Surrogate-model predictions

## tetragonal nickel fluoride (110)/zircon-type hafnium silicate (101) interface
ML-r2SCAN+rVV10 results
ideal work of separation: 0.86 J/m^2

## Fm-3m PbTe(110) on P-43m Cu3TaSe4(110)
ML-r2SCAN+rVV10 results
ideal work of separation: 0.66 J/m^2